Learned estimates of DFT results for known or invented materials (not calculations).

ML-r2SCAN+rVV10 predicts that the Ti-terminated CaTiO₃ (010)–Ag (111) interface (remark: this method failed a lab check) has an ideal work of separation of 0.83 J/m².

ML-r2SCAN predicts that hexagonal YbY₆Ta₂V₁₆Ni₂ [P6₃mc] has an enthalpy of formation of 0.08 eV per atom.

ML-r2SCAN predicts that the (10-1) surface of Sn5VO3 [P21] has a ΔE_O* (r2SCAN) of -0.18 eV.

ML-HSE06 gives a (100) slab of cubic Co₄B₆O₁₃ [I4̄3m] (from the bulk band edges) an ionization potential of 8.43 eV.

ML-r2SCAN+rVV10 gives CoSn₂ (110) grown on Pt (100) (remark: this method failed a lab check) an ideal work of separation of 3.78 J/m².

ML-r2SCAN gives a (111) slab of cubic PdPt₃ intermetallic [Pm3̄m] a CO adsorption energy (r2SCAN) of -2.03 eV.

ML-r2SCAN gives an isolated Al solute atom in W an enthalpy of solution from the pure element of 0.02 eV.

ML-r2SCAN predicts that YMg4Mn2H14Ir [C2] has an estimated VBM–CBM gap of 1.41 eV.

ML-r2SCAN+rVV10 with HSE06 band edges gives the S self-interstitial in gamma-Cu₃SbS₃ (remark: further charges may be stable) a (+/0) defect level above the top of the valence band of 0.39 eV.

an ML model of a learned potential predicts that GaGeSiSeS glass (atomic ratio Ga:Ge:Si:Se:S = 11:11:29:41:8) has a density ρ of 3.69 g/cc.

ML-HSE06 with spin–orbit coupling gives the GaAs₀.₁₂₅P₀.₅Sb₀.₃₇₅/Ga₀.₄₃₇₅Al₀.₅₆₂₅As heterojunction on GaP₀.₈₁₂₅Sb₀.₁₈₇₅(110) (remark: this method failed a lab check) a CBO (Al₀.₅₆₂₅Ga₀.₄₃₇₅As − GaAs₀.₁₂₅P₀.₅Sb₀.₃₇₅) of 0.00 eV.

ML-r2SCAN gives the (211) surface of NaLa4Rh6Sn6 [Im-3m] a surface formation energy of 1.07 J/m².